Estimated by a model fitted to DFT

Task: estimate the estimated r2SCAN+rVV10 result for Ba2HfS4(001) (I4/mmm) deposited on beryllium selenide (100) (F-43m).
Answer: work of separation W_sep 1.34 J/m2

Q: What does estimated r2SCAN+rVV10 give for platinum(100) (Fm-3m) deposited on potassium hexachlorostannate (100) (Fm-3m) (remark: this method failed a lab check: work of separation)?
A: The work of separation W_sep is 0.45 J/m2.

Q: What does estimated r2SCAN+rVV10 give for YGa2(0001) (P6/mmm) deposited on distrontium silicide (100) (Pnma) (remark: this method failed a lab check: work of separation)?
A: The work of separation W_sep is 1.31 J/m2.

Q: What does estimated r2SCAN+rVV10 give for P42/mnm IrO2(101) on Pm-3m HfRu(111)?
A: The work of separation W_sep is 4.07 J/m2.

Q: What does estimated r2SCAN+rVV10 give for Fm-3m Co2MnAl(100) on P-4m2 AlInAs2(100) [zincblende (110)] (remark: this method failed a lab check: work of separation)?
A: The work of separation W_sep is 2.42 J/m2.

Task: estimate the estimated r2SCAN+rVV10 result for SrHg(100) (Pm-3m) deposited on Co2AlSi2(0001) (P-3m1).
Answer: work of separation W_sep 2.26 J/m2

Task: estimate the estimated r2SCAN+rVV10 result for iron(100) (Im-3m) deposited on molybdenum disulfide (0001) (R3m) (remark: this method failed a lab check: work of separation).
Answer: work of separation W_sep 1.71 J/m2

Q: What does estimated r2SCAN+rVV10 give for hafnium disilicide (010) (Cmcm) deposited on lanthanum stannate (100) (Fd-3m) (remark: this method failed a lab check: work of separation)?
A: The work of separation W_sep is 2.88 J/m2.

Q: What does estimated r2SCAN+rVV10 give for P6/mmm ThNi2(10-11) on Pnma YCuS2(001) (remark: this method failed a lab check: work of separation)?
A: The work of separation W_sep is 1.29 J/m2.

Task: estimate the estimated r2SCAN+rVV10 result for iridium(111) on top of diniobium carbide (0001) (remark: this method has passed no lab check, and failed one on pairs that react).
Answer: work of separation W_sep 6.17 J/m2

Task: estimate the estimated r2SCAN+rVV10 result for iron platinum (001) (P4/mmm) deposited on Pd3Te2(021) (Cmcm).
Answer: work of separation W_sep 3.43 J/m2

Task: estimate the estimated r2SCAN+rVV10 result for P6/mmm TaB2(10-11) on R-3m B6P(10-11) (remark: this method failed a lab check: work of separation).
Answer: work of separation W_sep 2.47 J/m2

Q: What does estimated r2SCAN+rVV10 give for Pm-3n W(100) on P63/mmc Ta2GaC(0001)?
A: The work of separation W_sep is 5.82 J/m2.

Task: estimate the estimated r2SCAN+rVV10 result for ZrRh3(100) (Pm-3m) deposited on Cu3Au(111) (Pm-3m).
Answer: work of separation W_sep 3.55 J/m2

Q: What does estimated r2SCAN+rVV10 give for titanium(0001) on top of vanadium monoboride (111) (remark: this method has passed no lab check, and failed one on pairs that react)?
A: The work of separation W_sep is 5.36 J/m2.

Task: estimate the estimated r2SCAN+rVV10 result for tin(IV) fluoride (001) (I4/mmm) deposited on HfPdSn(100) (F-43m).
Answer: work of separation W_sep 1.96 J/m2